Compound & Method & Remark & Predicted Tauc gap [eV] \\
\hline
amorphous As31Ag13Se56 & ML-r2SCAN with HSE06's shift & a learned potential made the glass; this method failed a lab check & 1.15 \\
amorphous Si88Ca12 oxynitride with 25% N & ML-r2SCAN with HSE06's shift & a learned potential made the glass; this method failed a lab check & 5.63 \\
amorphous Hf71Ti16Al10Zr3 oxide & ML-r2SCAN with HSE06's shift & a learned potential made the glass; this method failed a lab check & 4.34 \\
glassy Hf0.62Nb0.27Ti0.11O2.14 & ML-r2SCAN with HSE06's shift & a learned potential made the glass; this method failed a lab check & 4.26 \\
amorphous Sb14Se61La25 & ML-r2SCAN with HSE06's shift & a learned potential made the glass; this method failed a lab check & 1.83 \\
non-crystalline Al0.61Ga0.17Sb0.14Ge0.08 & ML-r2SCAN with HSE06's shift & a learned potential made the glass; this method failed a lab check & 1.37 \\
glassy lanthanum silicon hafnium oxynitride (La0.39Si0.36Hf0.25O1.119N0.457) & ML-r2SCAN with HSE06's shift & a learned potential made the glass; this method failed a lab check & 4.09 \\
glassy Se0.9Ge0.06Sb0.04 & ML-r2SCAN with HSE06's shift & a learned potential made the glass; this method failed a lab check & 1.47 \\
glassy Sb0.64S0.26Si0.1 & ML-r2SCAN with HSE06's shift & a learned potential made the glass; this method failed a lab check & 0.42 \\
glassy S-Si (10 at.% Si, balance S) & ML-r2SCAN with HSE06's shift & a learned potential made the glass; this method failed a lab check & 2.55 \\
glassy Se0.59Sb0.26Ge0.15 & ML-r2SCAN with HSE06's shift & a learned potential made the glass; this method failed a lab check & 1.38 \\
glassy silicon boron phosphorus oxynitride (Si0.81B0.14P0.05O1.812N0.095) & ML-r2SCAN with HSE06's shift & a learned potential made the glass; this method failed a lab check & 7.20 \\